Machine-learning estimates, not calculations

| Crystal | Functional | Work of separation [J/m²] |
|---|---|---|
| P63/mmc ScTe(10-13) on P-3m1 PdTe2(0001) | ML-predicted r2SCAN+rVV10 | 1.71 |